# Learned estimates of DFT results for real and hypothetical materials (not first-principles results)

formula	space group	system	functional	remark	result
monoclinic TiTa₃C	Pm	(111̄) face	an ML model of the study of adsorption in HSE06 (starting from r²SCAN+rVV10's structures)	-	energy of sulfur adsorption with the Heyd–Scuseria–Ernzerhof (HSE06) functional -3.78 eV
tetragonal Al₂Fe₄CuPd	I4/mmm	-	ML-r²SCAN	-	ωp 5.28 eV
hexagonal Mg₄BAsSe₄	P6₃mc	-	ML-r²SCAN and r²SCAN+rVV10	-	total (electronic + ionic) dielectric constant 8.3
baddeleyite-type ZrO₂(1̄11) covered by Sn(100)	-	-	ML-r²SCAN+rVV10 with HSE06 band edges	-	barrier height ΦBn 1.33 eV
bilayer YTe2Se	-	-	ML-r²SCAN+rVV10	this method failed a lab check	work of separation 0.387 J/m²
amorphous Bi70Ge30 oxynitride with 82% N	-	-	ML-r²SCAN with HSE06's shift	a learned potential made the glass; this method failed a lab check	estimated optical gap E_opt from Tauc extrapolation 1.98 eV
Pd₃B(010) on a V₂O₅(001) substrate	-	-	ML-r²SCAN+rVV10 with HSE06 band edges	this method failed a lab check	barrier height ΦBn 0.33 eV
tetragonal LiZr₃	I4/mmm	(101) face	ML-r²SCAN	-	E_surf 1.49 J/m²
FeAs4	C2221	C on As's site	ML-r²SCAN with HSE06 band edges	further charges may be stable	(0/−1) CTL above the VBM 0.71 eV
cubic PPt₃	Pm3̄m	V_Pt⁰, Pt-rich	ML-r²SCAN	-	formation energy -0.32 eV
NaGaCr2O8	C2/m	-	ML-HSE	-	estimated band gap 3.54 eV
orthorhombic RbGaF₄	Pbcm	(130) face	ML-r²SCAN	-	valence band maximum below the vacuum level 8.41 eV
phosphorene monolayer in contact with Pt(111)	-	-	ML-r²SCAN+rVV10	-	Wad (unrelaxed) 2.96 J/m²
trigonal SrMgPd₂Ge₂	P3̄m1	-	ML-r²SCAN	-	modulus of rigidity (G) 36.2 GPa
In2VRhBr6	P-3m1	-	ML-r²SCAN+rVV10	-	conduction-band effective mass 2.36 m_0
orthorhombic BaGa₂S₂Se₂	Cccm	-	ML-HSE	-	estimated band gap 3.26 eV
SrHBr(001)/CoAl₂O₄(110) stack	-	-	ML-r²SCAN+rVV10 with HSE06 band edges	-	valence-band offset (SrHBr minus CoAl₂O₄) -0.01 eV
amorphous NbTaO5 on GaN	-	-	ML-r²SCAN with hybrid band edges	a learned potential made the glass; this method failed a lab check	conduction band offset (barrier for electrons) 0.89 eV
In₀.₂₅Al₀.₀₆₂₅Ga₀.₆₈₇₅As/HgZnSe (Hg fraction 0.5) interface, pseudomorphic on InP(001)	-	-	ML-HSE06 with spin–orbit coupling	this method failed a lab check	conduction-band offset (Hg₀.₅Zn₀.₅Se minus In₀.₂₅Al₀.₀₆₂₅Ga₀.₆₈₇₅As) -0.41 eV
tetragonal CoRhPt₆	P4/mmm	(100) face	ML-r²SCAN	-	workfunction 5.13 eV
triclinic In₈Ga₃Fe₃Co₂O₂₄	P1̄	-	ML-r²SCAN+U	-	valence-band hole effective mass 6.5 m_0
trigonal Bi₂Ge₂S₅	P3̄m1	-	ML-r²SCAN	-	r2SCAN-calculated ε_inf 17.2
GeSe monolayer in contact with HfTe₂	-	-	ML-r²SCAN+rVV10 with HSE06 band edges	this method failed a lab check	barrier height ΦBn 1.58 eV
Ca/InGaP₂(001) interface	-	-	ML-r²SCAN	-	specific interfacial energy -3.18 J/m²
Li(100)/InN(101̄0) interface	-	-	ML-r²SCAN+rVV10	this method failed a lab check	work of separation 2.21 J/m²
Y4AlS3	Cmmm	-	ML-r²SCAN	-	estimated band gap 0.00 eV
monoclinic Ba₆Ca₉As₆P₄	P2₁/c	-	ML-r²SCAN+rVV10	-	compression modulus 40.6 GPa
amorphous Zr31Te45Se24	-	-	ML-r²SCAN+rVV10	a learned potential made the glass	modulus of elasticity in tension 31.9 GPa
monoclinic Ba₂₄ZrSi₇O₃₂F₁₆	Cm	-	ML-r²SCAN+U	-	compression modulus 69 GPa
cubic LiPd₈PtAu₆	Fm3̄m	-	ML-LDA	-	formation energy per atom -0.16 eV atom⁻¹
ZnSe(110)/MnO₂(100) interface	-	-	ML-r²SCAN+rVV10	this method failed a lab check	work of separation 0.67 J/m²
monoclinic V₂I₃Br	C2/m	-	ML-r²SCAN+U+rVV10	-	estimated band gap 2.75 eV